# A fitted model's guesses for materials that may not exist (not calculations)

When SiBPH30C13 (space group P2_1/c, No. 14) is calculated with ML-r2SCAN+rVV10, the electron band mass is 2.23 m0.

When In2BiCu3O6 (space group P4/mmm, No. 123) is calculated with ML-r2SCAN, the electron band mass is 0.60 m0.

We ran ML-r2SCAN on BaZnSn2P4O14 (space group P1, No. 1) and found that its electron band mass is 1.82 m0.

When SrTl2Ag2PbF8 (space group P-1, No. 2) is calculated with ML-r2SCAN+rVV10, the electron band mass is 0.91 m0.

We ran ML-r2SCAN on Y15AlO24 (space group C2) and found that its electron band mass is 0.59 m0.

When C10H14Mn2 (space group P2_1, No. 4) is calculated with ML-r2SCAN+rVV10, the electron band mass is 6.5 m0.

When YAg2AlO4 (space group P-3m1) is calculated with ML-r2SCAN, the electron band mass is 0.53 m0.

We ran ML-r2SCAN+U+rVV10 on Rb2Cu2MnCl6 (space group C2/m, No. 12) and found that its electron band mass is 0.46 m0.

We ran ML-r2SCAN+rVV10 on C14H28Ni2O20 (space group P-1, No. 2) and found that its electron band mass is 7.2 m0.

We ran ML-r2SCAN+rVV10 on Si3Ni2P2SeO14 (space group C2/m, No. 12) and found that its electron band mass is 16.2 m0.

When Ba2LaIrO6 (space group P4_2/m, No. 84) is calculated with ML-r2SCAN, the electron band mass is 1.98 m0.

We ran ML-r2SCAN on Na3Li3P2 (space group C2/c, No. 15) and found that its electron band mass is 0.240 m0.

We ran ML-r2SCAN+U on Ag2Co3(P2O7)2 (space group P-1, No. 2) and found that its electron band mass is 0.60 m0.

We ran ML-r2SCAN+rVV10 on Sc2Cr3O12 (scandium(III) chromate) (space group Fmm2, No. 42) and found that its electron band mass is 1.91 m0.

We ran ML-r2SCAN on K2YZrBiS6 (space group C2/m, No. 12) and found that its electron band mass is 1.11 m0.

When Ga4Al2O9 (space group C2/m) is calculated with ML-r2SCAN+rVV10, the electron band mass is 0.33 m0.

We ran ML-HSE06 with spin-orbit coupling where it matters, over all directions on Ti3SnO8 (space group P2, No. 3) and found that its electron band mass is 1.49 m0.

When C2Cl4F2 (space group C2/m, No. 12) is calculated with ML-r2SCAN, the electron band mass is 2.73 m0.

We ran ML-r2SCAN+rVV10 on Cs3HoSc2Be2Te8 (space group P1, No. 1) and found that its electron band mass is 0.92 m0.

When BaDy4CuPtO12 (space group P-1, No. 2) is calculated with ML-r2SCAN, the electron band mass is 14.5 m0.

When Bi10W3O24 (space group C2, No. 5) is calculated with ML-r2SCAN, the electron band mass is 3.0 m0.

When TiGaCl2F5 (space group Pnna, No. 52) is calculated with ML-r2SCAN+rVV10, the electron band mass is 12.4 m0.

When CaAgPb2O8 (space group P-1, No. 2) is calculated with ML-r2SCAN, the electron band mass is 3.7 m0.

When Cd3In2S6 (space group P3m1, No. 156) is calculated with ML-r2SCAN+rVV10, the electron band mass is 0.159 m0.